Surrogate-model predictions

compound	functional	work of separation (WoS) [J/m2]
tetragonal Ca4As2O (001) deposited on cubic SrTe (100)	surrogate r2SCAN+rVV10	1.06
tetragonal TiAl (101) deposited on rhombohedral As (0001)	surrogate r2SCAN+rVV10	1.51